Machine-learning estimates, not calculations

With surrogate HSE06, we obtain for Te substituting for Ge paired with an empty Ge lattice site at nearest-neighbour distance in diamond-cubic Ge a binding energy associated with Te_Ge(+2) + v_Ge(-4) → Te_Ge–v_Ge(-2) of 2.7 eV.

With ML-HSE06, we obtain for an interstitial H atom and substitutional P on the C site on neighbouring sites in diamond (C) an energy lowering upon pairing, P_C(+1) + H_i(+1) → P_C–H_i(+2) of -1.22 eV.

With ML-HSE06, we obtain for a complex of interstitial Cl and Au substituting for Si at nearest-neighbour separation in silicon a binding energy (positive if they attract) (Au_Si(+1) + Cl_i(+1) → Au_Si–Cl_i(+2)) of 0.67 eV.

With surrogate HSE06, we obtain for the Ag-on-Ca substitution with the O-on-F substitution as its nearest neighbour in fluorite CaF2 a binding energy (positive if they attract) (Ag_Ca(0) + O_F(0) → Ag_Ca–O_F(0)) of 1.23 eV.

With ML-predicted HSE06, we obtain for a Ga atom occupying a Sn site next to Sr in place of one Sn atom in rutile SnO2 a binding energy for E_F pinned at the conduction band's bottom of -0.6 eV.

With ML-estimated HSE06, we obtain for the B_Al-Se_O complex in θ-Al2O3 [C2/m] a fixed-charge binding energy for B_Al(+1) + Se_O(+2) → B_Al–Se_O(+3) of 1.32 eV.

With surrogate DFT-HSE06, we obtain for a pair made of gallium-site aluminum and the vanadium interstitial in GaN a binding energy (positive if they attract) (Al_Ga(0) + vanadium_i(+3) → Al_Ga–vanadium_i(+3)) of 0.02 eV.

With ML-estimated HSE06, we obtain for the 1NN complex of La substituting for Si with substitutional Al on the Si site in β-Si3N4 a binding energy, neutral complex from neutral partners of 0.77 eV.

With surrogate HSE06, we obtain for a missing oxygen atom beside a carbon atom occupying an oxygen site in hexagonal La2O3 [P-3m1] an association energy for C_O(+4) + v_O(+2) → C_O–v_O(+6) of -0.48 eV.

With surrogate HSE06, we obtain for a nearest-neighbor pair of a Ta_Mo substitution and an In_Mo substitution in bulk 2H-MoS2 a binding energy (positive if they attract) (between neutral defects) of -0.13 eV.

With ML-HSE06, we obtain for a single Zr atom replacing W and one Sn atom in place of a host W atom on neighbouring sites in 2H-WS2 [P63/mmc] a binding energy of the -2 complex of -0.04 eV.

Calculations on La on Si's site next to interstitial Mn in zircon-type HfSiO4 with surrogate HSE06 yield a reaction energy gain for La_Si(-1) + Mn_i(-1) → La_Si–Mn_i(-2) of -0.03 eV.

Calculations on La in place of one Hf atom beside As in place of one Hf atom in Hf0.5Zr0.5O2 in hafnia's polar orthorhombic form, with Hf and Zr in alternate (001) planes with ML-estimated HSE06 yield a complex binding energy for total charge -4 of -0.02 eV.

Calculations on a zinc atom occupying a gallium site paired with an extra, interstitial chlorine atom in CuAu-I ordered InGaAs2 (an ordered alloy) with ML-predicted HSE06 yield a binding energy (positive if they attract) (Zn_Ga(-1) + Cl_i(+1) → Zn_Ga–Cl_i(0)) of 0.58 eV.

Calculations on Ga on the S sublattice with the Cl_S substitutional defect as its nearest neighbour in zinc-blende ZnS [F-43m] with surrogate HSE06 yield a binding energy (attraction positive) for Cl_S(+1) + Ga_S(-1) → Cl_S–Ga_S(0) of 0.65 eV.

Calculations on the first-neighbour pair formed by Ta substituting for Zr and the N_i defect in monoclinic ZrO2 [P21/c] with estimated HSE06 yield a binding energy associated with Ta_Zr(+1) + N_i(-2) → Ta_Zr–N_i(-1) of 0.68 eV.

With estimated HSE06, we obtain for the I_Ge-Mg_Ge pair in SiGe, ordered as zinc blende (the real alloy is random) a binding energy (positive if they attract) (I_Ge(+1) + Mg_Ge(-2) → I_Ge–Mg_Ge(-1)) of 0.98 eV.

Calculations on a complex of Cd occupying one Hf site and substitutional Re on the Hf site at nearest-neighbour separation in monoclinic HfO2 with surrogate HSE06 yield a binding energy evaluated at the conduction band's bottom of -0.8 eV.

Calculations on Si on In's site next to interstitial Fe in zinc-blende InP [F-43m] with ML-HSE06 yield a fixed-charge binding energy for Si_In(+1) + Fe_i(0) → Si_In–Fe_i(+1) of 0.11 eV.

With ML-predicted HSE06, we obtain for a complex of interstitial Co and the Li interstitial at nearest-neighbour separation in zinc-blende GaAs a binding energy of the 0 complex of -0.05 eV.

With ML-estimated HSE06, we obtain for the Cl_i-K_i pair in wurtzite AlN [P63mc] a binding energy evaluated at the conduction band's bottom of 0.82 eV.

With estimated HSE06, we obtain for a nitrogen interstitial beside lanthanum replacing a gallium atom in beta-Ga2O3 [C2/m] a charge-conserving binding energy for La_Ga(0) + N_i(+2) → La_Ga–N_i(+2) of 0 eV.

Calculations on the Ge_C-S_C pair in 4H-SiC with surrogate HSE06 yield a pair binding energy for a Fermi level at the conduction band's bottom of -0.09 eV.

With ML-predicted HSE06, we obtain for the nearest-neighbour configuration of C on the O sublattice and one Ga atom in place of a host Ti atom in rutile TiO2 an association energy for C_O(-2) + Ga_Ti(-1) → C_O–Ga_Ti(-3) of 0.02 eV.

Calculations on a single I atom replacing O adjacent to the Li_Si substitutional defect in Si2N2O [Cmc21] with ML-estimated HSE06 yield a binding energy of the complex formed via I_O(+1) + Li_Si(-2) → I_O–Li_Si(-1) of 3.49 eV.

With ML-HSE06, we obtain for Ga at a site normally held by In paired with Na at a site normally held by In at nearest-neighbour distance in bixbyite In2O3 [Ia-3] a complex binding energy for total charge -2 of 0.11 eV.

With estimated HSE06, we obtain for Sr at a site normally held by Si in the first coordination shell of substitutional C on the O site in α-quartz SiO2 [P3221] a fixed-charge binding energy for C_O(-1) + Sr_Si(-2) → C_O–Sr_Si(-3) of -1.29 eV.

With surrogate HSE06, we obtain for La substituting for Zn adjacent to one Li atom in place of a host Zn atom in wurtzite ZnO [P63mc] a complex binding energy with E_F at the valence band's top of 0.51 eV.

With ML-predicted HSE06, we obtain for the Mg_W-V_W pair in bulk 2H-WSe2 a binding energy (positive if they attract) (Mg_W(-1) + v_W(-1) → Mg_W–v_W(-2)) of 1.36 eV.

With surrogate HSE06, we obtain for arsenic at a zinc site next to strontium on the indium site in crystalline InGaZnO4, with Ga and Zn ordered in rows a binding energy evaluated at the conduction band's bottom of 0.47 eV.

Calculations on interstitial C and one Li atom in an interstitial position side by side in bixbyite Sc2O3 with ML-estimated HSE06 yield a binding energy (positive if they attract) (C_i(+4) + Li_i(+1) → C_i–Li_i(+5)) of -0.72 eV.

Calculations on Y substituting for B and P on the B sublattice side by side in cubic BN with estimated HSE06 yield a binding energy (positive if they attract) (P_B(+2) + Y_B(0) → P_B–Y_B(+2)) of 0.3 eV.